# Estimates from a network trained on simulations for real and hypothetical materials

ML-r2SCAN run on orthorhombic Ba4TcBiOsO10 (space group P212121, No. 19) finished: electronic permittivity = 6.59
ML-HSE06 run on KCuBF6 (space group Pnma) finished: electronic permittivity = 1.97
ML-HSE06 run on triclinic BaAg2SnTe3Se (space group P1, No. 1) finished: electronic permittivity = 8.1
ML-HSE06 run on monoclinic gadolinium pyrogermanate (space group C2/m, No. 12) finished: electronic permittivity = 3.21
ML-HSE06, on the structure from r2SCAN+rVV10 run on SnO (space group P63mc) finished: electronic permittivity in HSE06 = 5.86
ML-r2SCAN run on Sr2Zn2SeS3 (space group P321) finished: electronic permittivity = 5.20
ML-r2SCAN run on trigonal Zn3NiV2O9 (space group P3c1, No. 158) finished: electronic permittivity = 5.38
ML-HSE06 run on tetragonal chromium antimonate (space group I41md, No. 109) finished: electronic permittivity = 4.36
ML-HSE06 run on monoclinic BaSr2Mn2Ge4O14 (space group Pc, No. 7) finished: electronic permittivity = 3.37
ML-HSE06 run on orthorhombic ordered Mg0.5Cd0.5Te (space group Pmc21, No. 26) finished: electronic permittivity = 5.83
ML-r2SCAN run on monoclinic Mg10Cd6Te6Se3S7 (space group P21, No. 4) finished: electronic permittivity = 5.06
ML-r2SCAN run on monoclinic Ba2CaAs2 (space group P21, No. 4) finished: electronic permittivity by r2SCAN = 7.31
ML-HSE06 run on hexagonal YIn3Si5Se6O10 (space group P6/mmm, No. 191) finished: electronic permittivity = 3.98
ML-r2SCAN run on monoclinic K2Ra3Sn2P2O11 (space group P21/c, No. 14) finished: electronic permittivity by r2SCAN = 3.28
ML-r2SCAN run on tetragonal KTa2InSnO8 (space group P4/nmm, No. 129) finished: electronic permittivity = 4.92
ML-r2SCAN run on monoclinic Tl9V3GaSe14 (space group C2/c, No. 15) finished: electronic permittivity = 8.5